Estimated by a model fitted to DFT

bulk hexagonal BN, V_B-Cu_i complex; ML-predicted HSE06; stabilization energy of the pair in v_B(-2) + Cu_i(0) → v_B–Cu_i(-2) 5.76 eV
alpha-quartz SiO2 (P3221), B substituting for Si paired with Re on the Si site; ML-HSE06; binding energy at E_F = the valence band's top 0.49 eV
Hf0.5Zr0.5O2 in hafnia's polar orthorhombic form, with Hf and Zr in alternate (001) planes, nearest-neighbor pair of C on the Hf site and Br substituting for O; ML-estimated HSE06; binding energy (positive if they attract) (Br_O(+1) + C_Hf(-2) → Br_O–C_Hf(-1)) 2.09 eV
monoclinic ZrO2, first-neighbour pair formed by the Cd_Zr substitutional defect and the Nb_Zr substitutional defect; ML-estimated HSE06; defect-pair binding energy for Cd_Zr(-2) + Nb_Zr(+1) → Cd_Zr–Nb_Zr(-1) 0.6 eV